Surrogate-model predictions

* zinc-blende GaP [F-43m], Ta on Ga's site next to Te on P's site: ML-estimated HSE association energy (neutral defects, energy released on pairing) 0.82 eV
* monoclinic hafnium dioxide, B–vacancy complex (B_Hf–V_O): ML-estimated HSE association energy (Fermi level at the host's own trapped hole's level, energy released on pairing) 0.74 eV